Formula, Space group, Theory, Remark, Result
tetragonal SrNaCo8Sn4, #97, ML-r2SCAN, -, plasma frequency 2.21 eV
"melt-quenched amorphous Ti–B–O (26.4 at.% Ti, 8.3 at.% B and 65.3 at.% O)", -, ML-r2SCAN, a learned potential made the glass, dielectric constant κ (static) 21.9